Estimates, from a fitted model

Columns: ML-estimated melting temperature [K]; ML-estimated bulk modulus [GPa]
LaAl2Si2 (I4/mmm) 1465 79
RhBr3 (rhodium(III) bromide) 730 23.5
CBr 574 12.1
Ca2H9LaLi2 1075 46.2
InO (indium monoxide) 1596 93
HfIn3 1408 80
Li9YbTe6 (I4/mcm, #140) 1221 29.2
TlCrI3 780 17.7
KNaO 1044 40.5
KSrF3 1372 43.7
XeCl2 (xenon dichloride) 297 7.7
K6Er2Ge2Sb2S15 1040 24.2
In4Mg(AsSe5)2 972 31.2
KNa6BiSe2S3 1052 26.5
SmFeSn 1525 76
Ni0.4Rh1.6 1811 247